| Crystal | Symmetry | Functional | Predicted band gap [eV] |
|---|---|---|---|
| LaMg4Sn2 | P42/mnm | ML-r²SCAN | 0.0 |